| Compound | Functional | Interface energy [J/m²] |
|---|---|---|
| Li/4H-SiC(0001) | ML-r²SCAN | 1.2 |
| RhSn<sub>2</sub>/AlGaN<sub>2</sub>(000-1) | ML-r²SCAN | 2.1 |
| LaRh<sub>3</sub>/InAlAs<sub>2</sub>(110) | ML-r²SCAN | -0.3 |
| Au<sub>3</sub>Cu/Si(100), with Au segregation | ML-r²SCAN | 0.5 |
| Ti3SiC2 on GaAs(001) | ML-r²SCAN | -0.8 |
| ZrSi<sub>2</sub>/ZnO(10-10) | ML-r²SCAN | -1.5 |
| NbIr/GaAs(100) | ML-r²SCAN | 1.0 |
| RhTe/InAlP<sub>2</sub>(001) | ML-r²SCAN | 0.4 |